# Predictions of a model fitted to DFT for real and hypothetical materials (not simulated directly)

ML-r2SCAN with HSE06 band edges predicts that the c-BN (110)–Mn$_{5}$Si$_{3}$ interface (remark: this method failed a lab check) has a Schottky barrier Φ$_{n}$ of 2.9 eV.

ML-r2SCAN with HSE06 band edges predicts that the cadmium selenide (10$\bar{1}$0)–Hf$_{3}$Rh$_{5}$ interface (remark: this method failed a lab check) has a Schottky barrier Φ$_{n}$ of -0.2 eV.